Estimated by a model fitted to DFT

P6/mmm YGa2(0001) on P-3m1 Ta2C(0001) / estimated r2SCAN+rVV10 / work of interfacial separation 3.82 J/m²
tetragonal YSi₂(001)/orthorhombic InS(100) junction / estimated r2SCAN+rVV10 (remark: this method failed a lab check: work of separation) / work of interfacial separation 0.5 J/m²
tetragonal HfH₂(101)/orthorhombic Hf₃AlN(010) junction / estimated r2SCAN+rVV10 / work of interfacial separation 3.14 J/m²
cubic Rb₂O(110)/hexagonal WS₂(0001) junction / estimated r2SCAN+rVV10 / work of interfacial separation 0.49 J/m²
hexagonal NbAu₂(10-10)/cubic PrPt₂(100) junction / estimated r2SCAN+rVV10 / work of interfacial separation 3.98 J/m²
Pnma SrRuO3(010) on I-4 Zr3Te(100) / estimated r2SCAN+rVV10 / work of interfacial separation 4.87 J/m²
cubic CuBr(110)/tetragonal Si₃Ge(112) [diamond structure (110)] junction / estimated r2SCAN+rVV10 / work of interfacial separation 1.21 J/m²
hexagonal LiPd(0001)/cubic ZnTe(111)A junction / estimated r2SCAN+rVV10 (remark: this method failed a lab check: work of separation) / work of interfacial separation 1.08 J/m²
cubic RbCaF₃(100)/orthorhombic BaBr₂(100) junction / estimated r2SCAN+rVV10 / work of interfacial separation 0.43 J/m²
TiN(001) on top of BaO(001) / estimated r2SCAN+rVV10 (remark: this method failed a lab check: a work of adhesion's change between two substrates) / work of separation (WoS) 0.79 J/m²
Fdd2 Sr3P4(010) on P4/nmm BaZrN2(001) / estimated r2SCAN+rVV10 / work of interfacial separation 0.65 J/m²
Al(111) on top of Ti-terminated Ti₂GaC(0001) / estimated r2SCAN+rVV10 (remark: this method has passed no lab check, and failed one on pairs that react) / work of separation (WoS) 3.74 J/m²